ML-r²SCAN gives La3 Mg2 O9 Ta1 [No. 14] (calculated at 300 K) an isotopically pure lattice thermal conductivity of 2.92 W/(m K).

ML-HSE06 predicts that hydrogen in an interstitial position in Cd1 Hg1 Te2 [No. 115] (remark: further charges may be stable) has a transition level above valence band (+1/0) of 0.73 eV.

ML-HSE06 gives Br6 Cl2 Fe2 Mg1 [No. 147] an estimated band gap of 2.82 eV.

ML-r²SCAN gives CaAu2O4 [I41/a] a static dielectric constant of 10.0.

ML-r²SCAN predicts that Nb3V3Cr2S12 [I-4m2] has an estimated band gap of 0.00 eV.

ML-r2SCAN with HSE06 band edges predicts that VNi₂Ga on a Si (100) substrate, with Sb segregated at the interface (remark: this method failed a lab check) has an electron barrier of 0.36 eV.

ML-r2SCAN+D3 predicts that amorphous Ga₁₃Ge₈Sb₃₅Te₁₁Se₃₃ (at.%) (remark: a learned potential made the glass) has a formation energy of -0.18 eV/atom.

ML-r²SCAN predicts that amorphous Co45Fe24B22Nb9 (remark: a learned potential made the glass) has a formation energy of -0.02 eV/atom.